* trigonal MgIr2 (0001) surface in P3_112: ML-DFT-r2SCAN O adsorption energy (r2SCAN) -0.38 eV
* orthorhombic Y3Sn4 (010) surface in Cmcm: ML-RPBE RPBE-calculated adsorption energy E_ads for OH -1.43 eV